Estimated by a model fitted to DFT

| crystal | space group | case | theory | result |
|---|---|---|---|---|
| beta-Ga2O3 | C2/m | 1NN complex of interstitial F with Cr at an interstitial site | surrogate HSE06 | binding energy of the pair in charge state +3 0.47 eV |
| monoclinic HfO2 | - | Te_O substitution next to a H_i interstitial | ML-predicted HSE06 | binding energy (positive if they attract) (Fermi level at mid-gap) 0.49 eV |
| monoclinic ZrO2 | - | complex of Hf on the Zr sublattice and Zn substituting for Zr at nearest-neighbour separation | surrogate HSE06 | binding energy when E_F lies at the host's own trapped hole's level -0.02 eV |
| BN | F-43m | complex of a vanadium interstitial and an oxygen interstitial | ML-HSE06 hybrid DFT | binding energy Eb (neutral defects, positive if bound) 3.29 eV |
| Hf0.5Zr0.5O2 in hafnia's polar orthorhombic form, with Hf and Zr in alternate (001) planes | - | indium atom occupying a zirconium site paired with a Be_i interstitial | ML-HSE06 | binding energy of the complex formed via In_Zr(-1) + Be_i(-2) → In_Zr–Be_i(-3) 0.1 eV |
| diamond-cubic Ge | Fd-3m | Sb on Ge's site next to interstitial Cl | surrogate HSE06 | stabilization energy of the pair in Sb_Ge(+1) + Cl_i(0) → Sb_Ge–Cl_i(+1) 0 eV |
| bulk 2H-WSe2 | - | Si replacing a Se atom next to substitutional Sr on the W sublattice | ML-estimated HSE06 | binding energy (positive if they attract) (Si_Se(0) + Sr_W(-1) → Si_Se–Sr_W(-1)) 1 eV |
| θ-Al2O3 | - | first-neighbour pair formed by the Cl interstitial and Ga occupying one O site | ML-estimated HSE06 | reaction energy gain for Ga_O(+1) + Cl_i(0) → Ga_O–Cl_i(+1) 1.58 eV |
| zinc-blende InP | F-43m | Li interstitial with N at a site normally held by P as its nearest neighbour | ML-predicted HSE06 | binding energy (positive if they attract) (N_P(0) + Li_i(+1) → N_P–Li_i(+1)) 0 eV |
| quartz-type GeO2 | - | vacancy on the O sublattice directly beside the C_O substitutional defect | ML-estimated HSE06 | fixed-charge binding energy (q = -2) 1.06 eV |
| InGaZnO4 | P2/m | nearest-neighbor pair of a K_i interstitial and a potassium atom at an interstitial site, an ordered alloy | ML-HSE06 | binding energy of the +2 complex -0.24 eV |
| MgO | Fm-3m | Zn_Mg-H_i complex | ML-HSE06 | energy gain upon Zn_Mg(+1) + H_i(+1) → Zn_Mg–H_i(+2) -0.17 eV |